Provenance: each value below was estimated by a machine-learned model emulating the named method, and none was calculated or measured. Some random noise has been added.

We report the estimated r2SCAN segregation energy (final minus initial energy as the dopant leaves the semiconductor interior for the best interface site) for a single Mn interstitial at the plane of contact between AgZn and Si(111) (remark: an idealized interface) as -1.3 eV.
System: the Zr_i defect at the boundary between Ge(001) and a film of AuZn (remark: an idealized interface); functional: estimated r2SCAN; minimum segregation energy (interface minus semiconductor interior, at the most favourable site): about -2.0 eV.
System: an extra Co atom between lattice sites at the junction of V3Ge and Si(001) (remark: an idealized interface); functional: estimated r2SCAN; segregation energy (dopant energy at the best interface site minus that inside the semiconductor): -2.6 eV.
Evaluating the dopant segregation energy (best interface site relative to the semiconductor interior, negative if the interface is preferred) for a single Mn interstitial at an interface site in the Os/Si(111) stack (remark: an idealized interface) with estimated r2SCAN gives about -2.85 eV.
What does estimated r2SCAN give for the bulk-to-interface transfer energy (dopant energy at the best interface site minus that in the semiconductor) of Be on a host lattice site at the plane of contact between Yb3Ge5 and Si(111) (remark: an idealized interface)? -1.2 eV.
In estimated r2SCAN, the segregation energy (final minus initial energy as the dopant leaves the semiconductor interior for the best interface site) associated with a substitutional Be atom at the interface between TiAl3 and Si(001) (remark: an idealized interface) is about -1.92 eV.
The estimated r2SCAN number for the bulk-to-interface segregation energy of an extra Ni atom between lattice sites where HfGe meets Si(111) (remark: an idealized interface) is -1.99 eV.
